Estimates, from a fitted model

Columns: ML-estimated refractive index; ML-estimated fundamental band gap [eV]; ML-estimated indentation hardness [GPa]
RuRb<sub>2</sub>F<sub>6</sub> is 1.53 2.22 2.11
CuAs<sub>2</sub>F<sub>12</sub> is 1.38 4.15 2.23
CeRb<sub>2</sub>Cl<sub>6</sub> is 1.71 2.94 0.89
Tl<sub>2</sub>Co<sub>2</sub>S<sub>3</sub>O<sub>12</sub> is 1.75 3.74 3.21
Gd2GeAl2O8 is 1.88 6.01 10.4
CuLi<sub>12</sub>P<sub>2</sub>Br<sub>4</sub>O<sub>2</sub> is 2.04 2.67 2.52
Zn0.02Cd0.98H10Li6S2N4O is 1.69 3.93 1.67
CaMn(BO3)2 is 1.98 2.50 8.1
NiH<sub>12</sub>SeO<sub>10</sub> is 1.53 4.56 1.08
Na<sub>2</sub>Mg<sub>0.92</sub>Cd<sub>0.08</sub>C<sub>2</sub>O<sub>6</sub> is 1.57 5.68 2.50
Ca2ScPbF9 is 1.57 6.54 2.48
CaAlLaO<sub>4</sub> is 1.98 5.71 8.9
YLiS<sub>2</sub> is 2.30 3.60 2.60
K<sub>2</sub>Ba<sub>2</sub>O<sub>12</sub>S<sub>3</sub> is 1.59 7.65 1.70
Zn<sub>0.8381</sub>Mg<sub>0.1479</sub>Te<sub>0.755</sub>Sb<sub>0.259</sub> is 2.97 1.69 1.92
Na2.85Ag0.15MnPCO7 is 1.58 4.35 2.22
N<sub>2</sub>H<sub>8</sub>PtBr<sub>6</sub> is 1.98 2.07 0.85
Al<sub>3</sub>Ge<sub>10</sub>I<sub>3</sub>O<sub>13</sub> is 2.14 3.11 4.17
ferric iodide (P2<sub>1</sub>/c, monoclinic) is 2.62 2.58 0.83
Na<sub>0.66</sub>Li<sub>3.34</sub>H<sub>8</sub>N<sub>4</sub> is 1.57 4.22 2.15
Ga0.67In1.33Se3 is 2.69 2.04 2.66
Mg3Zn2Mo3SeO17 is 1.82 3.96 5.4
TlTaRb<sub>4</sub>Cl<sub>12</sub> is 1.70 3.00 0.73
Ca0.4Sr0.6MnO3 is 2.66 1.53 10.0
FeAsP<sub>4</sub> is 4.42 0.27 8.9
WLiNaO<sub>4</sub> is 1.72 4.85 3.77
Ca4B6O12S is 1.68 5.99 6.0
TlK<sub>3</sub>S<sub>2</sub> is 2.03 2.23 0.485
YBaCo<sub>1.71</sub>Fe<sub>2.29</sub>O<sub>7</sub> is 2.21 1.29 6.1
Mg<sub>2</sub>Na<sub>2</sub>O<sub>3</sub> is 1.63 5.16 4.63
NaRbSO<sub>4</sub> is 1.50 7.31 1.60
H<sub>2</sub>Zn<sub>2</sub>W<sub>3</sub>O<sub>12</sub> is 1.89 4.01 4.66